Estimates for ideal, clean interfaces

- IrO2 (100) on top of YTaO4 (010): estimated r²SCAN+rVV10 (remark: this method failed a lab check: work of separation) work of separation 2 J/m²
- NiPS3 (001) on top of MgMoN2 (0001): estimated r²SCAN+rVV10 work of separation 1.21 J/m²